Estimated by a model fitted to DFT

estimated HSE06 run on zinc-blende SiGe (F-43m), vacancy of Si next to interstitial Li, an ordered alloy finished: fixed-charge binding energy for v_Si(-2) + Li_i(+1) → v_Si–Li_i(-1) = 1.28 eV
ML-HSE06 run on m-HfO2, first-neighbour pair formed by the O_Hf substitutional defect and the H_i defect finished: equilibrium binding energy at mid-gap = 0.97 eV
surrogate HSE06 run on diamond cubic Si (Fd-3m), interstitial Cr next to interstitial Cr finished: complex binding energy, Cr_i(0) + Cr_i(+1) → Cr_i–Cr_i(+1) = 0.83 eV
surrogate HSE06 run on wurtzite GaN (P63mc), Fe on Ga's site next to interstitial vanadium (V, which isn't a vacancy) (remark: shallow levels aren't counted) finished: transition level above valence band (+1/0) = 2.37 eV
estimated HSE06 run on zinc-blende GaAs (F-43m), one Li atom in an interstitial position directly beside a vacant As site finished: binding energy (Fermi level at the valence band's top) = 0.11 eV
ML-estimated HSE06 run on HfZrO4 (Pc), Ge on the Hf sublattice with the Al-on-Zr substitution as its nearest neighbour, an ordered alloy finished: reaction energy gain for Al_Zr(-1) + Ge_Hf(-2) → Al_Zr–Ge_Hf(-3) = 0.07 eV
ML-HSE06 run on θ-Al2O3 (C2/m), N substituting for O beside a Cd atom occupying an Al site finished: energy lowering upon pairing, Cd_Al(-1) + N_O(-1) → Cd_Al–N_O(-2) = -0.8 eV
ML-estimated HSE06 run on cubic Sc2O3, Br_O substitution paired with a Fe interstitial finished: pair binding energy at total charge +1 = 0.31 eV
ML-estimated HSE06 run on c-In2O3, nearest-neighbour pair of Ge on the In sublattice and one S atom in place of a host O atom (remark: shallow levels aren't counted) finished: transition level above valence band (+7/+5) = 0.41 eV
ML-HSE06 run on 4H-SiC, Bi substituting for Si paired with a Sc atom occupying a C site finished: binding energy (positive if they attract) (Bi_Si(+1) + Sc_C(-1) → Bi_Si–Sc_C(0)) = 1.17 eV
ML-r2SCAN run on bulk 2H-MoS2, +1 state of the interstitial Ni atom finished: migration energy = 0.64 eV
ML-predicted HSE06 run on A-La2O3, C atom occupying an O lattice site paired with interstitial vanadium finished: binding energy Eb (neutral pair from neutral constituents, > 0 is attractive) = 2.75 eV